Surrogate-model predictions

Po(100) on top of Mn2Au(001)
functional: ML-estimated r2SCAN+rVV10
work of separation: 2.07 J/m²

Pt(111) on top of GaF3(0001)
functional: ML-estimated r2SCAN+rVV10
remark: this method failed a lab check: work of separation
work of separation: 1.17 J/m²